Machine-learning estimates for possibly hypothetical materials.

We ran ML-r²SCAN on Y₆Cu₅Ag (Cmmm) and found that its σ_abs/V for a small spherical nanoparticle in water at λ = 700–1350 nm is 7.05 μm²/μm³.
We ran ML-r²SCAN on Zr₆MnMg₂ (P6̄2m) and found that its σ_abs/V for a small spherical nanoparticle in water at λ = 700–1350 nm is 4.59 μm²/μm³.